# Surrogate-model predictions (not first-principles results)

crystal & space group & theory & remark & result \\
\hline
NbSi₂/CdS (101̄0) Schottky contact & - & ML-r2SCAN & - & interfacial energy σ 1.4 J m⁻² \\
Ba₂HfSiRu₂O₅ & P4mm, No. 99 & ML-r2SCAN & - & modulus of rigidity (G) 76 GPa \\
F-43m ZnS(110) on P63/mmc SrCuAs(0001) & - & ML-r²SCAN+rVV10 with HSE06 band edges & - & valence band lineup (ZnS measured from SrCuAs) -3.1 eV \\
ZnTe/ZnTe₀.₆₂₅Se₀.₃₇₅ interface, coherently strained to (001)-oriented CdSe & - & ML-HSE06 + spin-orbit coupling & this method failed a lab check & valence band lineup (ZnTe measured from ZnSe₀.₃₇₅Te₀.₆₂₅) 0.2 eV \\